Output of a DFT surrogate for real and hypothetical materials

- P63/mmc MoS2(0001) on P4/mmm FePt(001), fit 2: ML-r2SCAN+rVV10 (remark: this method failed a lab check) separation work 1.60 J/m2